| Crystal | Symmetry | Method | ρλ [×10⁻¹⁶ Ω m²] |
|---|---|---|---|
| orthorhombic HfTi2NiZn2Pt3 | Pmmm, orthorhombic | ML-DFT-r2SCAN | 17 |